Properties predicted by machine learning for materials that may not exist

formula  method  remark  electron barrier from the first layer into the second [eV]
In0.5625Al0.0625Ga0.375As/CdS0.4375Se0.5625 on GaAs(001)  ML-HSE06+SOC  this method failed a lab check  -0.2
Hg0.375Zn0.375Cd0.25S0.125Se0.5625Te0.3125/InxAl1−xSb (x = 0.0625) interface, pseudomorphic on InAs(110)  ML-HSE06+SOC  this method failed a lab check  1.2
Zn0.5625Cd0.0625Mg0.375S0.125Te0.875/InP0.625Sb0.375 on GaSb(001)  ML-HSE06+SOC  this method failed a lab check  -1.0
In0.375Ga0.625As0.375Sb0.625/MgSe1−xTex (x = 0.75) interface, pseudomorphic on MgTe(001)  ML-HSE06+SOC  this method failed a lab check  1.4